{"compound": "CaMg8Si4B6", "space_group": "P1", "system": "(001) surface", "method": "ML-DFT (r2SCAN)", "surface energy [J m-2]": 1.0}
{"compound": "zirconium (Zr)", "space_group": "P6/mmm", "system": "dilute Ba impurity", "method": "ML-DFT (r2SCAN)", "solution enthalpy referenced to the pure solute element [eV]": 2.4}
{"compound": "La2ZnSe4 (lanthanum zinc selenide)", "space_group": "Fd-3m", "method": "ML-r2SCAN+rVV10", "modulus of rigidity (G) [GPa]": 17}
{"compound": "Ba2Au6InSi (barium gold indium silicide)", "space_group": "R-3m", "system": "(0001) slab", "method": "ML-DFT-PBEsol", "surface energy [J m-2]": 0.7}
{"compound": "Zr in Ni at 650 K", "method": "ML-DFT (r2SCAN)", "grain-boundary segregation free energy ΔG_seg [eV]": -1.1}
{"compound": "Pd2GaTe", "space_group": "Pmc21", "method": "ML-DFT (r2SCAN)", "ω_p [eV]": 3.8}
{"compound": "Ca0.5Sr0.5SnO3/K0.5Na0.5Ta0.25Nb0.75O3 on Ca0.5Pb0.5HfO3(001)", "method": "an ML model of a dielectric-dependent hybrid + SOC", "remark": "this method failed a lab check", "valence band discontinuity ΔE_v (positive if higher in the first layer) [eV]": -0.8}
{"compound": "a-Si0.93Hf0.07OxNy (N/(N+O) = 0.16)", "method": "ML-r2SCAN+rVV10", "remark": "a learned potential made the glass", "Young modulus [GPa]": 92}